Estimates, from a fitted model

ML-estimated Debye temperature [K]:
PbFe2Se2O: 210
Ga10.0985Al0.5315Co2.34: 330
NbYCa5O9: 510
LaNi0.84Sb0.39Bi1.65: 200
Sc2Co5GeSn2: 390
Li0.3Nb0.8Ta0.2S2: 320
BaNi5As3: 310
TiDyNb: 220
BiTe3P [P2_1/c]: 150
Nb4.5792Ta0.1908Te4: 250
Ga6Lu2SiS14: 290
Ti3Al0.67Ga0.33: 470
SrSe0.98S0.02 [Fm-3m]: 260
RhSmGe2: 270
LaAsIrO: 280
Na2B2Te7: 150
Dy2BPd3 [P4332]: 240
SrAs3Pd5: 240
TaI5: 99
MoNi6Mn: 440
ZrAg2Sn: 220
Mg2SbAg3O6: 360
Co3GeN: 370
ScZrSb: 280
Sr2Te3As2O2: 200
Ca3.7Dy0.3Bi3: 180
Au0.5Pt0.5Te2: 190
LaNi2AsSn: 290
W2MnSmO8: 350
Mo5SbGa2: 380
Ru0.4Zn0.6O1.96: 390
CrPt2: 340